Within ML-r²SCAN, Ca2TiO4 (Imma) is found to have an effective mass of a hole (m*h) of 2.5 m_e.
Bi1 Cs1 Sr1 (P4/nmm) was studied in ML-r2SCAN+rVV10, where its effective mass of a hole (m*h) equals 2.2 m_e.
Within ML-r2SCAN+rVV10, ordered Sr₆SnTe₅Se₀.₅S₂.₅ (Ibam) is found to have an effective mass of a hole (m*h) of 0.9 m_e.
MgCdCa2S4 (Cc) was studied in ML-r2SCAN, averaged at 300 K, over all directions, where its average hole effective mass equals 1.8 m_e.
C₄H₁₄MnN₈O₆ (P1̄) was studied in ML-r2SCAN+rVV10, where its effective mass of a hole (m*h) equals 10 m_e.
As2 Co1 Fe2 Mg4 O13 (P3m1) was studied in ML-r2SCAN+U, where its effective mass of a hole (m*h) equals 10 m_e.
BaNiSnO(PO4)2 (Pnma) was studied in ML-r2SCAN+U, where its effective mass of a hole (m*h) equals 6 m_e.
AlCrO4F (Cmc21) (carriers: holes) was studied in ML-HSE06 with spin-orbit coupling where it matters, averaged at 300 K, where its avg. mh* at the HSE06 level equals 2.9 m_e.
Within ML-r²SCAN, Ag2 Ba1 Hg2 O4 (P4/nbm) is found to have an effective mass of a hole (m*h) of 1.6 m_e.
Pt2Sc2O7 (Imma) was studied in ML-r²SCAN, where its effective mass of a hole (m*h) equals 1.7 m_e.
Within ML-r2SCAN+U, monoclinic La₂NiMnO₆ is found to have an effective mass of a hole (m*h) of 1.0 m_e.
Within ML-r2SCAN+U, FrCr(CO3)2 (R-3) is found to have an effective mass of a hole (m*h) of 6 m_e.
Within ML-r2SCAN+U, As2 Cr3 O12 S1 (P1̄) is found to have an effective mass of a hole (m*h) of 11 m_e.
Within ML-r²SCAN, Fr1 Ga1 O8 Se2 (P3) is found to have an effective mass of a hole (m*h) of 9 m_e.
Within ML-HSE06 with spin-orbit coupling where it matters, averaged at 300 K, over all directions, Cd2 Hg4 S6 Se3 Zn3 (P1̄) is found to have an avg. mh* at the HSE06 level of 0.8 m_e.
Fe3 O8 V2 (Cmc2₁) was studied in ML-r2SCAN+U, where its effective mass of a hole (m*h) equals 15 m_e.
Within ML-r²SCAN, C₁₄H₁₆N₄O₄Sn (P1̄) is found to have an effective mass of a hole (m*h) of 10 m_e.
Cu10 S13 Sb4 Zn2 (I4̄2m) was studied in ML-HSE06 with spin-orbit coupling where it matters, averaged at 300 K, over all directions, where its avg. mh* at the HSE06 level equals 1.1 m_e.
TaSbO5 (P21/m) was studied in ML-r²SCAN, where its effective mass of a hole (m*h) equals 3.2 m_e.
Within ML-r²SCAN, B1 H5 Ra1 (Pna2₁) is found to have an effective mass of a hole (m*h) of 1.8 m_e.
Within ML-r²SCAN, Ir2 P3 S3 (R3̄) is found to have an effective mass of a hole (m*h) of 0.6 m_e.
Within ML-r2SCAN+rVV10, ordered Tl₂Sn₀.₅Si₀.₅Se₃ (P1) is found to have an effective mass of a hole (m*h) of 0.9 m_e.
ScSbBr6 (C2) was studied in ML-r2SCAN+rVV10, where its effective mass of a hole (m*h) equals 1.8 m_e.
Within ML-r2SCAN+rVV10, Rb4 Sn2 Te7 (C2) is found to have an effective mass of a hole (m*h) of 2.0 m_e.
Cs9AlIn2P4N2 (Ibam) was studied in ML-r2SCAN+rVV10, where its effective mass of a hole (m*h) equals 2.0 m_e.
F8 K3 Mg1 Rb3 (R3̄m) was studied in ML-r²SCAN, where its effective mass of a hole (m*h) equals 15 m_e.
Within ML-r²SCAN, B12 Be1 H10 (C2/c) is found to have an effective mass of a hole (m*h) of 6 m_e.
Within ML-r2SCAN+rVV10, Br2 I4 Rb3 Y1 (C2) is found to have an effective mass of a hole (m*h) of 2.7 m_e.
Within ML-r²SCAN, O4 Se1 Si1 Tm2 (Pbcm) is found to have an effective mass of a hole (m*h) of 1.0 m_e.
Within ML-r2SCAN+U+rVV10, Tl12H24Cl2N4NiO18Sr2 (P-1) is found to have an effective mass of a hole (m*h) of 5 m_e.
Cu2 Pa1 Rb2 Te4 (C2/m) was studied in ML-r2SCAN+rVV10, where its effective mass of a hole (m*h) equals 3.0 m_e.
Within ML-r2SCAN+rVV10, Bi2AlS4F (C2/m) is found to have an effective mass of a hole (m*h) of 0.7 m_e.